Learned estimates of DFT results for possibly hypothetical materials (not simulated directly)

[ML-r²SCAN] BaPb3S4 (space group R-3m): electronic permittivity by r2SCAN = 9.5
[ML-HSE] K3Y3ThTe8 (space group Pna21): electronic permittivity = 5.96
[ML-HSE] CdAl2Se4 (space group Fd-3m): electronic permittivity = 6.76
[ML-r²SCANh] Rb2Sn(IO3)6 (space group R-3): electronic permittivity = 3.49
[ML-r²SCAN] ordered Ba0.4Sr0.6O (space group P4/mnc): electronic permittivity by r2SCAN = 3.75
[ML-r²SCAN] Ca3ZnO4 (space group Pbam): electronic permittivity = 3.82
[ML-r²SCAN] ordered Hf0.5Ti0.5RhBi (space group Pm): electronic permittivity = 19.2
[ML-r²SCAN+U and HSE06] NiGeO2 (space group P21/c): electronic permittivity = 4.72
[ML-r²SCAN] Ta2WMo2O14 (space group C2/m): electronic permittivity by r2SCAN = 4.67
[ML-HSE] As7TeO20 (space group C2): electronic permittivity = 3.75
[ML-HSE] Rb5TbO4 (space group Pmmn): electronic permittivity = 2.74
[ML-HSE] CsMoP2HPb3O12 (space group P-1): electronic permittivity = 3.55
[ML-HSE] podlesnoite (BaCa2(CO3)2F2): electronic permittivity = 2.49
[ML-HSE] CoAl2Se4 (space group P-42c): electronic permittivity = 5.76
[ML-r²SCAN] ordered GaTe0.5Se0.5 (space group P63mc): electronic permittivity by r2SCAN = 7.71
[ML-r²SCAN] Lu2GeO5 (space group Cmcm): electronic permittivity by r2SCAN = 3.58
[ML-r²SCAN and r²SCAN+rVV10] Ba4Zr3Se10 (space group I4/mmm): electronic permittivity = 8.8
[ML-r²SCAN] CaNiO2 (space group Cmcm): electronic permittivity = 5.00
[ML-r²SCAN and HSE06] Ag2Cr2SiS6 (space group C2/m): electronic permittivity = 6.54
[ML-HSE] NbOBr3 (space group P-421m): electronic permittivity = 4.23
[ML-r²SCAN] Ca2Zn2Ga2Mo2O13 (space group R-3m): electronic permittivity = 4.10
[ML-r²SCAN] Cs3ClO5 (space group Cmcm): electronic permittivity = 2.53
[ML-HSE] CaLu2HfCd3Se9 (space group C2): electronic permittivity = 6.48
[ML-HSE] Mn(BF4)2 (space group C2/m): electronic permittivity = 1.91
[ML-r²SCAN and r²SCAN+rVV10] Tb3In5S12 (space group P63/mmc): electronic permittivity = 6.58
[ML-r²SCAN and r²SCAN+rVV10] BaInAlTe4 (space group P4/nbm): electronic permittivity = 6.84
[ML-r²SCAN] Mg2LuHfHO5 (space group Pmc21): electronic permittivity by r2SCAN = 3.91
[ML-HSE] Cs3CdCl5 (space group P21): electronic permittivity = 2.54
[ML-r²SCAN] Ca3In2S4 (space group P-3m1): electronic permittivity by r2SCAN = 6.78
[ML-HSE06, on the structure from r²SCAN] MgGa4As4S (space group C2/c): electronic permittivity in HSE06 = 9.2
[ML-HSE] SrSe2O7 (space group P-1): electronic permittivity = 2.37
[ML-r²SCAN] GaSe2 (space group I41): electronic permittivity by r2SCAN = 7.40